Properties predicted by machine learning for possibly hypothetical materials (not first-principles results).

amorphous Si71Y29 oxynitride with 18% N / ML-r²SCAN+rVV10 (remark: a learned potential made the glass) / density 3.40 g/cm³
Y2Hf4Re9Pd3 (C2/m, no. 12) / ML-DFT (r2SCAN) / mean linear thermal expansion at 300 K 6.1 ppm/K
SrHfO3/LaAl0.5Y0.5O3 interface on LaScO3(001) / an ML model of a dielectric-dependent hybrid + spin-orbit coupling (remark: this method failed a lab check) / hole barrier from the first layer into the second -0.51 eV
As21Te20Se32S27 glass (at.%) / ML-hybrid DFT (HSE06) (remark: a learned potential made the glass) / estimated gap without tail states 1.90 eV
InAs/AlAs0.75Sb0.25 interface on AlAs0.375Sb0.625(001) / ML-HSE06 + spin-orbit coupling (remark: this method failed a lab check) / electron barrier from the first layer into the second 0.90 eV
Fm-3m Li2Te(111) on Fm-3m MgS(100), fit 2 / ML-r²SCAN+rVV10 with HSE06 band edges / valence offset (film less substrate) 1.12 eV
(SiO2)0.66(GeO2)0.26(ZrO2)0.08 glass / ML-DFT (r2SCAN) (remark: a learned potential made the glass) / static dielectric constant 4.80
(La2O3)0.491(B2O3)0.361(ZrO2)0.148 glass / ML-r²SCAN with HSE06's shift (remark: a learned potential made the glass; this method failed a lab check) / estimated Tauc gap 5.69 eV
Ta3Ir (P6_3/mmc, no. 194) / ML-DFT (r2SCAN) (remark: without LO-TO splitting) / top optical phonon 216 cm-1
(BaO)0.375(PbO)0.354(TeO2)0.229(Bi2O3)0.042 glass / ML-r²SCAN+rVV10 (remark: a learned potential made the glass) / Young's modulus 30.1 GPa
RbCrN2 (Fd-3m, no. 227), (1 0 0) face / ML-DFT (r2SCAN) / work function 2.13 eV
C37H28O4 (I-4, no. 82) / ML-r²SCAN+rVV10 / energy of formation -0.06 eV/atom